{"formula": "Mg2PdAu8", "sg": "Immm", "xc": "ML-DFT (r2SCAN)", "cohesive energy [eV/atom]": 3.45}
{"formula": "InLu5", "sg": "Cmmm", "xc": "ML-DFT (r2SCAN)", "cohesive energy [eV/atom]": 4.18}
{"formula": "Ag5Sr5Zn2", "sg": "C2/m", "xc": "ML-DFT (r2SCAN)", "cohesive energy [eV/atom]": 2.42}
{"formula": "Ac4ScTe5", "sg": "I4/mmm", "xc": "ML-r2SCAN+rVV10", "cohesive energy [eV/atom]": 4.90}
{"formula": "N19O16Th2V2", "sg": "C2221", "xc": "ML-DFT (r2SCAN)", "cohesive energy [eV/atom]": 4.97}
{"formula": "Ag3PPdZn", "sg": "Pmc21", "xc": "ML-DFT (r2SCAN)", "cohesive energy [eV/atom]": 3.01}
{"formula": "ClI7Mg2Rb4", "sg": "Cc", "xc": "ML-r2SCAN+rVV10", "cohesive energy [eV/atom]": 2.90}
{"formula": "Cu2Hg2K2Se6Zr", "sg": "C2/m", "xc": "ML-DFT (r2SCAN)", "cohesive energy [eV/atom]": 3.27}
{"formula": "AuCa2GeSe5Sn2", "sg": "P4/nmm", "xc": "ML-DFT (r2SCAN)", "cohesive energy [eV/atom]": 3.72}
{"formula": "Ca3Sr4Zn", "sg": "I-4", "xc": "ML-DFT (r2SCAN)", "cohesive energy [eV/atom]": 1.85}
{"formula": "BiRhSr", "sg": "P3m1", "xc": "ML-DFT (r2SCAN)", "cohesive energy [eV/atom]": 3.74}
{"formula": "AgFe3Pd2Se12", "sg": "C2/c", "xc": "ML-DFT (r2SCAN)", "cohesive energy [eV/atom]": 3.32}